compound & symmetry & functional & Debye temperature from the mean phonon frequency [K] \\
\hline
Y₇Al₆As₇O₈ & P4/nmm & ML-r²SCAN & 516 \\
Rb2MgMnCl6 & P21/m & ML-r2SCAN+U & 274 \\
Co₂TiY & Fm3̄m & ML-r²SCAN & 339 \\
PdHfTi₂S₆ & Pm & ML-r2SCAN+rVV10 & 434 \\
AgBSe₂ & C2 & ML-r²SCAN & 451 \\
SrNbVO₆ & P2₁2₁2 & ML-r²SCAN & 711 \\
potassium thioantimonate (K₃SbS₄) & R3c & ML-r2SCAN+rVV10 & 316 \\
MnNF & P-1 & ML-r²SCAN & 652 \\